Properties predicted by machine learning for real and hypothetical materials (not first-principles results):

With ML-r2SCAN+rVV10 shifted to the HSE06 gap, we obtain for C22H26Cd2Cl8O18 in P-1, triclinic an E_onset (direct absorption, α = 10/μm) of 4.2 eV.

Calculations on AgLiZnF4 in Imma with ML-r2SCAN+rVV10 shifted to the HSE06 gap yield an E_onset (direct absorption, α = 10/μm) of 6.6 eV.

Calculations on FeAsTe in P2/m with ML-r2SCAN shifted to the HSE06 gap yield an E_onset (direct absorption, α = 10/μm) of 1.6 eV.

Calculations on PuNiRa2O6 in Fm-3m, cubic with ML-r2SCAN shifted to the HSE06 gap yield an E_onset (direct absorption, α = 10/μm) of 3.1 eV.

With ML-r2SCAN+U shifted to the HSE06 gap, we obtain for SrCrY2F8 in Pmmm an E_onset (direct absorption, α = 10/μm) of 7.3 eV.

With ML-r2SCAN+U shifted to the HSE06 gap, we obtain for Cr4BaSb2O12 in I4/m, tetragonal an E_onset (direct absorption, α = 10/μm) of 5.3 eV.

With ML-r2SCAN+U shifted to the HSE06 gap, we obtain for ZnCr2S4O12 in P21, monoclinic an E_onset (direct absorption, α = 10/μm) of 5.2 eV.

With ML-r2SCAN+rVV10 shifted to the HSE06 gap, we obtain for C16H14GeN8 in P1 an E_onset (direct absorption, α = 10/μm) of 3.7 eV.

Calculations on PbK2Se3O12 in R-3m, rhombohedral with ML-r2SCAN shifted to the HSE06 gap yield an E_onset (direct absorption, α = 10/μm) of 4.6 eV.

Calculations on HfAgRbS3 in P21/m, monoclinic with ML-r2SCAN shifted to the HSE06 gap yield an E_onset (direct absorption, α = 10/μm) of 3.3 eV.

Calculations on AgCoMg3Cs5H15 in P212121, orthorhombic with ML-r2SCAN shifted to the HSE06 gap yield an E_onset (direct absorption, α = 10/μm) of 5.0 eV.

With ML-r2SCAN shifted to the HSE06 gap, we obtain for AcNiReO6 in P312 an E_onset (direct absorption, α = 10/μm) of 2.8 eV.

With ML-r2SCAN+rVV10 shifted to the HSE06 gap, we obtain for Al2NaRbCl8 in R-3, rhombohedral an E_onset (direct absorption, α = 10/μm) of 7.8 eV.

Calculations on PuAuBa2O6 in I4/m, tetragonal with ML-r2SCAN shifted to the HSE06 gap yield an E_onset (direct absorption, α = 10/μm) of 2.5 eV.

Calculations on ordered Te1.5S1.5As2 in C2221, orthorhombic with ML-r2SCAN+rVV10 shifted to the HSE06 gap yield an E_onset (direct absorption, α = 10/μm) of 1.5 eV.

With ML-r2SCAN+U shifted to the HSE06 gap, we obtain for Y16CuGa15O48 in P-1 an E_onset (direct absorption, α = 10/μm) of 3.0 eV.

With ML-r2SCAN+rVV10 shifted to the HSE06 gap, we obtain for Sn3VGe9Te12S2 in P3, trigonal an E_onset (direct absorption, α = 10/μm) of 1.6 eV.

With ML-r2SCAN+U shifted to the HSE06 gap, we obtain for Mo4LiSrRb6O18 in C2, monoclinic an E_onset (direct absorption, α = 10/μm) of 4.0 eV.

With ML-r2SCAN shifted to the HSE06 gap, we obtain for Ga4Te3W3O18 in Pmn21, orthorhombic an E_onset (direct absorption, α = 10/μm) of 4.0 eV.

With ML-r2SCAN+rVV10 shifted to the HSE06 gap, we obtain for PuBr2Cl2O12 in Pbam an E_onset (direct absorption, α = 10/μm) of 4.0 eV.

With ML-r2SCAN+rVV10 shifted to the HSE06 gap, we obtain for Ga2BiS4 in P4/nnc, tetragonal an E_onset (direct absorption, α = 10/μm) of 3.5 eV.

Calculations on Sc2Mg3GeS4 in C2/m, monoclinic with ML-r2SCAN+rVV10 shifted to the HSE06 gap yield an E_onset (direct absorption, α = 10/μm) of 1.9 eV.

With ML-r2SCAN shifted to the HSE06 gap, we obtain for ThSiS4 in I-42d, tetragonal an E_onset (direct absorption, α = 10/μm) of 3.8 eV.

Calculations on ZrLa2K2Se6 in C2/m, monoclinic with ML-r2SCAN+rVV10 shifted to the HSE06 gap yield an E_onset (direct absorption, α = 10/μm) of 3.0 eV.

With ML-r2SCAN+rVV10 shifted to the HSE06 gap, we obtain for Ga2BeTe4 in I-4, tetragonal an E_onset (direct absorption, α = 10/μm) of 2.6 eV.

Calculations on Cs2PtO6H6 in P-3, trigonal with ML-r2SCAN+rVV10 shifted to the HSE06 gap yield an E_onset (direct absorption, α = 10/μm) of 5.4 eV.

Calculations on BaSbF7 in P-1 with ML-r2SCAN shifted to the HSE06 gap yield an E_onset (direct absorption, α = 10/μm) of 7.7 eV.

Calculations on Bi2BeSr2 in P-3m1, trigonal with ML-r2SCAN+rVV10 shifted to the HSE06 gap yield an E_onset (direct absorption, α = 10/μm) of 1.8 eV.

Calculations on Cd3Zn3Si2GeSe12 in I-4, tetragonal with ML-r2SCAN shifted to the HSE06 gap yield an E_onset (direct absorption, α = 10/μm) of 3.1 eV.

Calculations on C14H20O3Mo in C2, monoclinic with ML-r2SCAN+rVV10 shifted to the HSE06 gap yield an E_onset (direct absorption, α = 10/μm) of 4.3 eV.

With ML-r2SCAN shifted to the HSE06 gap, we obtain for Ga2Na2GeS5 in C2/m, monoclinic an E_onset (direct absorption, α = 10/μm) of 3.5 eV.

With ML-r2SCAN+U shifted to the HSE06 gap, we obtain for Rb2NaPOF5 in C2 an E_onset (direct absorption, α = 10/μm) of 6.8 eV.